Machine-learning estimates, not calculations

formula	theory	remark	ideal work of separation (W_sep) [J/m²]
ScAs(100) [Fm-3m] grown on BaWO4(001) [I41/a]	ML-predicted r2SCAN+rVV10	this method failed a lab check: work of separation	1.2